{"compound": "orthorhombic AlGaInMnTi₄", "space_group": "Pmmm", "method": "ML-r2SCAN", "intrinsic resistivity at 300 K [uOhm cm]": 49}
{"compound": "orthorhombic Au₅Sr₄P₅", "space_group": "Cmcm", "method": "ML-PBEsol", "intrinsic resistivity at 300 K [uOhm cm]": 72}
{"compound": "hexagonal Y₂NaSe₃", "space_group": "P6₃/mmc", "method": "ML-PBEsol", "intrinsic resistivity at 300 K [uOhm cm]": 61}
{"compound": "cubic InIr₂Mg", "space_group": "Fm-3m", "method": "ML-r2SCAN", "intrinsic resistivity at 300 K [uOhm cm]": 3.3}
{"compound": "cubic AuAg₂Sc", "space_group": "Fm-3m", "method": "ML-r2SCAN", "intrinsic resistivity at 300 K [uOhm cm]": 15}
{"compound": "tetragonal Ir₂CaGe₂", "space_group": "I4/mmm", "method": "ML-r2SCAN", "intrinsic resistivity at 300 K [uOhm cm]": 15}
{"compound": "tetragonal Co₄Fe", "space_group": "I4/m", "method": "ML-PBEsol", "intrinsic resistivity at 300 K [uOhm cm]": 2.7}
{"compound": "Zr2Ta2C3", "space_group": "C2/m", "method": "ML-r2SCAN", "intrinsic resistivity at 300 K [uOhm cm]": 20}
{"compound": "rhombohedral Ta₄C₃S₂", "space_group": "R3m", "method": "ML-PBEsol", "intrinsic resistivity at 300 K [uOhm cm]": 56}
{"compound": "monoclinic Al₇Zn₄Ca₃", "space_group": "C2/m", "method": "ML-r2SCAN", "intrinsic resistivity at 300 K [uOhm cm]": 20}
{"compound": "rhombohedral Ni₃Ca₂Ge", "space_group": "R-3m", "method": "ML-r2SCAN", "intrinsic resistivity at 300 K [uOhm cm]": 18}
{"compound": "tetragonal SnTi₆Y₂P₄N₃", "space_group": "P4/mmm", "method": "ML-PBEsol", "intrinsic resistivity at 300 K [uOhm cm]": 47}